# A fitted model's guesses for materials that may not exist

When Th7Te10As (R3m) is calculated with ML-r2SCAN meta-GGA, the shear modulus is 19.6 GPa.